Estimates for ideal, clean interfaces

pyrochlore Bi2Ir2O7(100) on top of cubic Laves phase MgCu2(110) by ML-predicted r2SCAN+rVV10 → work of separation 2.94 J/m²
rutile-type RuO2(110) on top of cubic GaN(100) by ML-predicted r2SCAN+rVV10 (remark: this method failed a lab check: work of separation) → work of separation 4.24 J/m²